Estimates, from a fitted model

Columns: ML-estimated Debye temperature Θ_D [kelvin]; ML-estimated bulk modulus [GPa]; ML-estimated melting point T_m [kelvins]
Rb2NdGa5SnAu6, 190, 71, 1005
Pt2NiSi, 310, 237, 1488
LaNi2P1.3Ge0.7, 380, 117, 1656
Ho0.25Gd0.75, 180, 37.9, 1501
Ta12WO33, 390, 182, 1976
Ni0.9977Au0.0023, 460, 187, 1714
Re0.7Mo0.3, 360, 337, 2656
SbMo3, 370, 213, 1948
Lu0.4Yb0.6Ni0.68Si3.13, 440, 116, 1537
Ba6Cd23, 180, 36.4, 906
O2AuI, 160, 49.7, 728
Mo2La, 210, 115, 1681
Nb0.324Cr0.58V0.036Se2, 230, 45.4, 1343
MgCo4N12, 480, 92, 940
Pr6MnSb2, 190, 51, 1472
Ce2RhPt8, 260, 187, 1987
RbWO2F3, 210, 24.9, 748
Ni0.85Rh0.15, 430, 192, 1651
V0.05Ca0.95Br2, 190, 21.0, 1066
Ca2MgP2, 410, 53, 1646
Ta0.76Hf0.24 (Im-3m, #229), 210, 160, 2863
Al9LaMn2, 460, 94, 1466
ordered Cd0.25Hg0.75Te (I-42m, #121), 140, 41.2, 945
Ca4Cr3O10, 540, 153, 1832
Cd2NdSi2, 300, 72, 1308
Mn3SiRh, 470, 131, 1553
YZn13, 370, 87, 1025
Co6Ti6Si, 460, 182, 1707
V0.13Nb0.87, 270, 164, 2301
Al4CoFeMgNi, 490, 125, 1325
Ca3Rh4Ge4, 280, 109, 1489
Nd0.06Pr0.94CuSb2, 220, 73, 1421